# Machine-learning estimates for possibly hypothetical materials (not calculations)

At the ML-r2SCAN+rVV10 with HSE06 band edges level, Fm-3m Na2O(111) on I222 Ag2BaSnSe4(010) shows a valence offset (film less substrate) of -0.05 eV.